These notes report only estimates from a machine-learned model of what the named methods would give, not calculations or measurements. Some random noise has been added.

The ML-HSE06 data give the complex binding energy (neutral pair from neutral constituents, positive if bound) for N on O's site next to interstitial Pt in α-quartz SiO2 (P3221) as about 5.6 eV.
In the case of a palladium interstitial defect next to an indium monovacancy in InP, the E_bind (neutral defects, > 0 is attractive) from ML-HSE06 is about 3.5 eV.
In the case of the P–Cr complex (P_Hf–Cr_i) in monoclinic HfO2 (P2_1/c), the binding energy (positive if they attract) (between neutral defects) from ML-HSE06 is 3.8 eV.
The table lists the ML-HSE06 pair binding energy (positive = bound) for neutral defects for the tantalum–scandium complex (Ta$_{i}$–Sc$_{i}$) in HfO$_{2}$ (Pca2$_{1}$) as -0.65 eV.
Based on ML-HSE06, the Eb (positive if bound) for neutral pair from neutral constituents for Ga on B's site next to H on As's site in cubic BAs (F-43m) is estimated at 1.4 eV.
Checked the ML-HSE06 binding energy Eb (neutral defects, positive = bound) for As on B's site next to interstitial Cl in BN (F-43m) and got 3.7 eV.
For the binding energy E$_b$ for neutral pair from neutral constituents (> 0 is attractive) for the S$_{O}$–S$_{i}$ center in C-type yttrium oxide, the ML-HSE06 value is 0.3 eV.
The ML-HSE06 data give the complex binding energy (positive if bound) for neutral pair from neutral constituents for Be on La's site next to interstitial Ti in hexagonal La2O3 (P-3m1) as about 6.4 eV.
In this work, the E_bind (neutral defects, positive = bound) for the W–S complex (W_In–S_P) in indium(III) phosphide at the ML-HSE06 level is 0.16 eV.
Evaluating the complex binding energy (neutral pair from neutral constituents, energy cost of separating the pair) for the (Co(i)–F(i)) defect complex in 4H-carborundum with ML-HSE06 gives about 2.58 eV.
Using ML-HSE06, we find that the binding energy of the complex (energy cost of separating the pair) for neutral pair from neutral constituents for the carbon–hydrogen complex (C_S–Hᵢ) in 2H-molybdenum disulfide (P6₃/mmc, hexagonal) is about 2.8 eV.
With exchange and correlation described by ML-HSE06, the defect-defect binding energy for Pt at a site normally held by W in the first coordination shell of the Sb-on-Se substitution in single-layer WSe$_{2}$ (remark: all defects neutral) is about 1.1 eV.
The ML-HSE06 number for the association energy for neutral defects (energy cost of separating the pair) of Bi on As's site next to Y on Ga's site in CuAu-I ordered InGaAs2 (P-4m2, an ordered alloy) is about -0.20 eV.
[ML-HSE06] The binding energy (positive if they attract) (between neutral defects) for the Li(i)-P(O) complex in hafnium(IV) oxide (HfO2) (No. 29) is 2.66 eV.
Note that the ML-HSE06 binding energy (positive if they attract) (between neutral defects) for the complex formed by Ga-site Ti and Ga-site Y in cubic gallium arsenide is 0.9 eV.
If ML-HSE06 is used for Fe substituting for Hf paired with interstitial Au in m-hafnium oxide, the resulting pairing energy (neutral pair from neutral constituents, positive if bound) is 2.1 eV.
For reference, the ML-HSE06 binding energy of the complex (neutral defects, positive if bound) for a Fe–Au defect pair (Fe_Cu–Au_i) in Cu2O (Pn-3m) is 2.3 eV.
Going by ML-HSE06, the binding energy of the complex (neutral defects, > 0 is attractive) for interstitial W next to interstitial W in wurtzite BeO (P63mc) should be 1.6 eV.
